Values estimated by a neural network for possibly hypothetical materials (not simulated directly).

ML-DFT-r2SCAN gives ScAu₃ (No. 221) an electrical resistivity at 300 K of 14.6 μΩ-cm.